These calculated values have been blurred a little, so none is exact

With approximate HSE06, we obtain for a S atom occupying a C lattice site paired with a vanadium atom occupying a Si lattice site in 4H-SiC (space group P6₃mc) a pair binding energy for (S_C-vanadium_Si)¹⁺ formed from S_C²⁺ + vanadium_Si¹⁻ (positive = bound) of 1.48 eV.

Calculations on the S–O complex (S_O–Oᵢ) in monoclinic HfO₂ with approximate HSE06 (remark: S_O–O_i(0) has rearranged away from the named sites) yield a (0/2-) level's depth below the conduction band minimum of 2.52 eV.

With approximate r2SCAN, we obtain for Ta migration by the vacancy mechanism in TiO2 (space group I41/amd) (anatase, on Ti's site, paired with a vacancy of Ti, charge -3) (remark: The r2SCAN search in 96 sites also met a path whose top is at only about 2.3 eV) an E_mig along [1 0 0] of 2.54 eV.

Calculations on C on Al's site next to Mg on Al's site in α-Al2O3 (space group R-3c) with approximate HSE06 yield a pair binding energy for (C_Al-Mg_Al)²⁺ formed from C_Al²⁺ + Mg_Al⁰ (positive = bound) of 1.02 eV.

Calculations on diffusion of the Ga_Y-v_Y complex in rhombohedral YOF (-3 charge state) with approximate HSE06 yield a 2D migration barrier in the (0 0 1) plane of 2.86 eV.

Calculations on the Y–N complex (Y_Al–Nᵢ) in AlN with approximate HSE06 yield a (1-/3-) level relative to the valence band maximum of 4.61 eV.

Calculations on the Hf–N complex (HfGa–NO) in β-Ga₂O₃ with approximate HSE06 yield a pair binding energy for EF at the CBM (positive = bound) of 0.8 eV.

With approximate HSE06, we obtain for As on Si's site next to interstitial F in alpha-quartz SiO2 (space group P3221) (remark: F_i can rearrange into a lower defect) a pair binding energy for neutral defects (positive = bound) of 4.22 eV.